Estimates for ideal, clean interfaces

According to ML-estimated r2SCAN+rVV10, R-3m MoB2(10-11) on R-3m KYS2(0001) (remark: this method failed a lab check: work of separation) has a W_sep of 0.5 J m-2.

At the ML-estimated r2SCAN+rVV10 level, a cubic Rb₂S (111)/monoclinic Ga₄GeO₈ (201) stack shows a W_sep of 0.5 J m-2.

According to ML-estimated r2SCAN+rVV10, P-3m1 Ag2F(10-10) on F-43m InSb(100) (remark: this method failed a lab check: work of separation) has a W_sep of 1.1 J m-2.

According to ML-estimated r2SCAN+rVV10, a L12 ScRh₃ (110)/fluorite-type HgF₂ (110) stack (remark: this method failed a lab check: work of separation) has a W_sep of 3.3 J m-2.

According to ML-estimated r2SCAN+rVV10, a rhombohedral Ba₂NF (101̄4)/PbFCl-type LaSF (001) stack has a W_sep of 0.7 J m-2.

At the ML-estimated r2SCAN+rVV10 level, a cubic TiRu (111)/rhombohedral KDyS₂ (101̄1) stack (remark: this method failed a lab check: work of separation) shows a W_sep of 1.6 J m-2.

According to ML-estimated r2SCAN+rVV10, a cubic SrTl (110)/cubic SrF₂ (111) stack (remark: this method failed a lab check: work of separation) has a W_sep of 0.5 J m-2.

According to ML-estimated r2SCAN+rVV10, Fd-3m ZrMo2(110) on Pnma CaTiO3(001) (remark: this method failed a lab check: work of separation) has a W_sep of 2.6 J m-2.